CuMgTiNbO6 [R-3]; ML-r2SCAN+U and HSE06; clamped-ion dielectric permittivity ε(∞) 5.07
LaBe3N3 [P6_3/mmc]; ML-r2SCAN; r2SCAN electronic dielectric constant 6.35
KAlSiO4 [R3]; ML-HSE06; clamped-ion dielectric permittivity ε(∞) 2.25
Ba2Fe6O11 [Pnnm]; ML-r2SCANh; clamped-ion dielectric permittivity ε(∞) 4.46
Sr4YSc4Rh3S16 [Pnma]; ML-r2SCAN and r2SCAN+rVV10; clamped-ion dielectric permittivity ε(∞) 7.91
NaSrAlN2 [P21/c]; ML-r2SCAN; r2SCAN electronic dielectric constant 4.80
Sr9Ta2Al2CoO18 [Cmmm]; ML-HSE06; clamped-ion dielectric permittivity ε(∞) 3.68
Cu2TiO4 [P2]; ML-r2SCAN; clamped-ion dielectric permittivity ε(∞) 7.64
Rh2Ge3S3 [R-3]; ML-r2SCAN; clamped-ion dielectric permittivity ε(∞) 13.9
LiFeSi3C4 [P2_1]; ML-r2SCAN; r2SCAN electronic dielectric constant 9.4
Ga2Te2Se [Cc]; ML-HSE06; clamped-ion dielectric permittivity ε(∞) 8.02
Fr3RbF4 [Cmmm]; ML-r2SCAN and HSE06; clamped-ion dielectric permittivity ε(∞) 2.29
NaPTeO5 [P-1]; ML-r2SCAN; clamped-ion dielectric permittivity ε(∞) 3.25
Ba2SrZrH2O4 [P2_1/c]; ML-HSE06; clamped-ion dielectric permittivity ε(∞) 3.78
LiI [P4/nmm]; ML-r2SCAN; clamped-ion dielectric permittivity ε(∞) 3.23
GaTiO3F [P4/m]; ML-r2SCAN; clamped-ion dielectric permittivity ε(∞) 4.10
Sr4Y6SO16 [I-4]; ML-r2SCAN; clamped-ion dielectric permittivity ε(∞) 3.67
RbK2PtO2 [Pnnm]; ML-r2SCAN; clamped-ion dielectric permittivity ε(∞) 3.75
AcZrSe2N [Pnma]; ML-r2SCAN; r2SCAN electronic dielectric constant 9.0
Ba2Zn3W3Se8O3 [Immm]; ML-HSE06; clamped-ion dielectric permittivity ε(∞) 7.34
Na2Lu2Ti3O10 [I4/mmm]; ML-HSE06; clamped-ion dielectric permittivity ε(∞) 4.16
CsLuGeS3 [P2_1/m]; ML-HSE06, on the structure from r2SCAN+rVV10; high-frequency dielectric constant (HSE06) 5.40
KAg7Rh8S16 [Cm]; ML-r2SCAN and r2SCAN+rVV10; clamped-ion dielectric permittivity ε(∞) 13.2
Na3Al4Rh3F18 [Cm]; ML-r2SCAN; r2SCAN electronic dielectric constant 2.80
Bi3NiO6 [P2]; ML-HSE06; clamped-ion dielectric permittivity ε(∞) 6.66
Sr2LiPb3SO5 [P-1]; ML-HSE06; clamped-ion dielectric permittivity ε(∞) 4.98
TiGeTe2O10 [P1]; ML-r2SCAN; r2SCAN electronic dielectric constant 4.40
Zn3O2(CO3) [Pmn21]; ML-HSE06; clamped-ion dielectric permittivity ε(∞) 3.22
NaCoP2O7 [P2_1]; ML-HSE06; clamped-ion dielectric permittivity ε(∞) 3.17
PaHBr6 [P-1]; ML-r2SCAN and r2SCAN+rVV10; clamped-ion dielectric permittivity ε(∞) 3.68
ZnGeSbP [Cc]; ML-HSE06; clamped-ion dielectric permittivity ε(∞) 12.6
CaCu3Ti4O12 [P2_1/c]; ML-HSE06; clamped-ion dielectric permittivity ε(∞) 5.75